According to ML-r2SCAN+rVV10, BaSiF₆(112̄0) covered by hexagonal BN(0001) has a shortest distance across the interface of 2.78 Å.
According to ML-r2SCAN+rVV10, I41/amd Sn(110) on Pnma BaH2(001), fit 2 has a shortest distance across the interface of 1.97 Å.
According to ML-r2SCAN+rVV10, BaSnO₃(100) covered by PaN(100) has a shortest distance across the interface of 2.24 Å.
According to ML-r2SCAN+rVV10, Gd₃BiO₃(201̄) covered by CuGaS₂(110) has a shortest distance across the interface of 2.01 Å.
At the ML-r2SCAN+rVV10 level, Zr₃Ge(100) covered by CaSe(100), fit 2 shows a shortest distance across the interface of 2.78 Å.
According to ML-r2SCAN+rVV10, SnO₂(110) covered by Al(111), fit 3 has a shortest distance across the interface of 1.81 Å.
According to ML-r2SCAN+rVV10, Bi₄Te₃(101̄4) covered by ScAl₃(100) has a shortest distance across the interface of 2.75 Å.
At the ML-r2SCAN+rVV10 level, cubic C(110) covered by SrMg₂Bi₂(0001) shows a shortest distance across the interface of 2.17 Å.
According to ML-r2SCAN+rVV10, Im-3 IrP3(110) on P63/mmc Al5C3N(0001) has a shortest distance across the interface of 2.07 Å.
According to ML-r2SCAN+rVV10, NaF(100) covered by Gd₂Ti₂O₇(110) has a shortest distance across the interface of 2.11 Å.
According to ML-r2SCAN+rVV10, Pm-3m LiTl(110) on Im-3m Ta(110) has a shortest distance across the interface of 2.85 Å.
According to ML-r2SCAN+rVV10, P41212 MgAs4(101) on Fm-3m GeTe(100) has a shortest distance across the interface of 2.54 Å.
According to ML-r2SCAN+rVV10, Ru(0001) covered by Nb(100) has a shortest distance across the interface of 2.52 Å.
At the ML-r2SCAN+rVV10 level, Pt₂Si(100) covered by PaN(110) shows a shortest distance across the interface of 2.69 Å.
According to ML-r2SCAN+rVV10, NiAl(110) covered by Pt₂Si(100) has a shortest distance across the interface of 2.37 Å.
According to ML-r2SCAN+rVV10, Fm-3m KCl(110) on Fm-3m TiC(100) has a shortest distance across the interface of 2.84 Å.
At the ML-r2SCAN+rVV10 level, AgInO₂(112̄0) covered by MoSi₂(001) shows a shortest distance across the interface of 1.62 Å.
According to ML-r2SCAN+rVV10, AlF₃(112̄0) covered by Sb(0001), fit 2 has a shortest distance across the interface of 3.03 Å.
According to ML-r2SCAN+rVV10, MgSe₂(110) covered by NdSe₂(100) has a shortest distance across the interface of 2.66 Å.
At the ML-r2SCAN+rVV10 level, CuInO₂(112̄0) covered by LiCl(100) shows a shortest distance across the interface of 1.95 Å.
At the ML-r2SCAN+rVV10 level, SrRuO₃(100) covered by Lu₂Ti₂O₇(110) shows a shortest distance across the interface of 1.91 Å.
According to ML-r2SCAN+rVV10, trigonal GeO₂(101̄0) covered by MgF₂(110) has a shortest distance across the interface of 1.83 Å.
At the ML-r2SCAN+rVV10 level, MgO(100) covered by IrGe(011), fit 2 shows a shortest distance across the interface of 2.01 Å.
At the ML-r2SCAN+rVV10 level, Fe₂O₃(0001) covered by hexagonal NbN(101̄0) shows a shortest distance across the interface of 2.05 Å.
At the ML-r2SCAN+rVV10 level, BeSe(110) covered by TbNiSb(100) shows a shortest distance across the interface of 2.20 Å.
According to ML-r2SCAN+rVV10, BaAgSb(101̄0) covered by NbSi₂(0001), fit 2 has a shortest distance across the interface of 2.52 Å.
At the ML-r2SCAN+rVV10 level, Sr₂ZnN₂(001) covered by NiB(010) shows a shortest distance across the interface of 2.37 Å.
At the ML-r2SCAN+rVV10 level, CdZnTe₂(100) [zincblende (110)] covered by PdGe(011) shows a shortest distance across the interface of 2.57 Å.
According to ML-r2SCAN+rVV10, NdCd(110) covered by Nb₃B₂(111) has a shortest distance across the interface of 2.52 Å.
According to ML-r2SCAN+rVV10, orthorhombic perovskite BaTiO₃(100) covered by Pt₂Si₃(0001) has a shortest distance across the interface of 1.71 Å.
At the ML-r2SCAN+rVV10 level, R-3c PrAlO3(11-20) on F-43m InP(110) shows a shortest distance across the interface of 2.17 Å.
According to ML-r2SCAN+rVV10, MgAl₂O₄(100) covered by PbZrO₃(100), fit 3 has a shortest distance across the interface of 1.79 Å.